Crystal; Symmetry; System; Functional; Remark; Result
monoclinic Sr2LaNpO6; C2/m; Sn replacing La, optimal growth conditions for forming the defect; ML-r²SCAN with HSE06 band edges; further charges may be stable; defect formation enthalpy with the Fermi energy at midgap 0.7 eV
Zn2SnO4; P4122; Bi on Sn's site; ML-r²SCAN with HSE06 band edges; further charges may be stable; E(0/+) - E_VBM 2.0 eV
CuZn2AlSe4; Pmn21; -; ML-DFT (r2SCAN); -; incompressibility 68 GPa
triclinic C14H20O3; P-1; -; ML-r²SCAN+rVV10; -; average electron effective mass 9 m0
cubic Ba3Sm2Mg3CuPt8; Pm-3m; -; ML-DFT (r2SCAN); 4f levels left out; estimated Eg 0.0 eV
cubic Cu3CrTe4(100) slab; P-43m; -; an ML model of the study of adsorption in HSE06+D4 (starting from r²SCAN+rVV10's structures); -; oxygen adsorption energy E_ads at the HSE06-D4 level 1.2 eV
a-H8N5P15Sc72 (1.818 g/cc); -; -; ML-r²SCAN+rVV10; a learned potential made the glass; E 71 GPa
Ag3InI6; C2; -; ML-r²SCAN+rVV10; -; incompressibility 17 GPa
tetragonal Zr5Fe4Au(110) slab; P4/mmm; -; an ML model of the study of adsorption in HSE06 (starting from r²SCAN+rVV10's structures); -; adsorption energy E_ads of O at the HSE06 level -2.6 eV
Al0.375Ga0.625As0.9375P0.0625/Al0.4375Ga0.5625As0.8125Sb0.1875 on Al0.8125Ga0.1875As(001); -; -; ML-HSE06 + spin-orbit coupling; this method failed a lab check; valence band offset (Al0.375Ga0.625As0.9375P0.0625 relative to Al0.4375Ga0.5625As0.8125Sb0.1875) -0.3 eV
cubic Li9Ni7; Pm-3m; -; ML-DFT (PBEsol); -; electrical resistivity at 300 K 11 micro-ohm cm
Sr8Y5N10I; Imma; -; ML-DFT (r2SCAN); -; rigidity modulus 43 GPa
trigonal GaSnAsO6; P-31c; -; an ML model of an optimally tuned hybrid with spin-orbit coupling; -; estimated Eg 4.1 eV
MoS2 monolayer/NbN(100) interface; -; -; ML-r²SCAN+rVV10; -; unrelaxed work of separation W_sep 1.2 J/m^2
Nb3S4(10-10)/Ge(111), fit 3; -; -; ML-r²SCAN+rVV10; this method failed a lab check; work of separation per unit area 1.4 J/m^2
Au32SeS15; P-43m; (310) surface; ML-DFT (r2SCAN); -; γ_surf 0.5 J/m^2
largely disordered La3Cu/Al2O3 interface, interfacial oxygen 7 nm⁻²; -; -; ML-DFT (r2SCAN); "a learned potential made the glass; this method failed a lab check"; EWF 3.1 eV
GaAs1−xSbx (x = 0.6875)–InxAl1−xAs (x = 0.125) heterointerface, coherently strained to (001)-oriented GaSb; -; -; ML-HSE06 + spin-orbit coupling; this method failed a lab check; conduction band offset (In0.125Al0.875As relative to GaAs0.3125Sb0.6875) 0.3 eV
cubic La2MgO4; Fd-3m; -; ML-r²SCAN+rVV10; -; mean κ_lat at 300 K with no phonon–isotope scattering (r2SCAN phonon BTE) 5 W m⁻¹ K⁻¹
tetragonal Ca3Si12Pd3W14Au3; I-4m2; -; ML-DFT (r2SCAN); -; plasma frequency ωp 2.1 eV
rhombohedral elemental bismuth; R-3m; dilute-limit Pd incorporation; ML-r²SCAN+rVV10; -; solution energy relative to the elemental solute 0.7 eV
hexagonal Zr4NbPd5S11; P6_3/m; -; ML-hybrid DFT (HSE06); -; estimated Eg 0.0 eV
tetragonal Sc3Au2Pt; P4/mmm; -; ML-DFT (r2SCAN); -; rigidity modulus 41 GPa
cubic Ba8Ga12O24TeSe(110) slab; P-43m; -; ML-DFT (r2SCAN); -; ionization potential 4.0 eV
triclinic Li3Mn(IO3)6; P-1; -; ML-DFT (r2SCAN); -; hole mass 17 m0
tetragonal CdAl2SnAs4; I-4; -; ML-DFT (r2SCAN); -; ε∞ (r2SCAN) 11
amorphous Bi67Ti17Ta16 oxide; -; -; ML-r²SCAN+rVV10; a learned potential made the glass; energy of formation ΔEf -2.1 eV/atom
I4/mcm AgAuF4(100) on I41/amd GdVO4(110), fit 2; -; -; ML-r²SCAN+rVV10; this method failed a lab check; work of separation per unit area 0.9 J/m^2
LiHf2S4; Fd-3m; (100) surface; ML-RPBE; -; energy of adsorption of OH (GGA-RPBE) -1.1 eV
tetragonal LuMn4MoIrW; P-4m2; -; ML-DFT (r2SCAN); -; incompressibility 137 GPa
monoclinic YIn7N8; C2/c; -; ML-DFT (r2SCAN); -; static relative permittivity 16
triclinic Zn4InGa7Te16; P1; -; ML-DFT (r2SCAN); -; heat of formation -0.5 eV/atom